formula  space group  case  method  result
Ba2CuTeO6  I4/m  -  ML-r2SCAN meta-GGA  maximum spin moment within an atomic sphere 0.68 μ_B
magnesium bromide  #136  at a temperature of 300 K  ML-r2SCAN meta-GGA  heat-capacity-weighted anharmonic linewidth-to-frequency ratio in percent 2.73
barium copper tin telluride (BaCu2SnTe4)  #23  -  ML-r2SCAN+rVV10  amorphous limit of the lattice thermal conductivity 0.323 W/(m·K)
AlPd5 intermetallic  #65  -  ML-r2SCAN meta-GGA  cohesive energy per atom 4.44 eV/atom